Rough figures, taken from calculations and perturbed at random

compound; case; method; remark; long-range migration barrier (within the (1 0 0) plane) [eV]
monoclinic HfO2; H on interstitial sites in charge state -1; approximate HSE06; The r2SCAN search in the smaller supercell gave a path whose top lies 0.5 eV above this path's highest saddle in that same cell; 1.37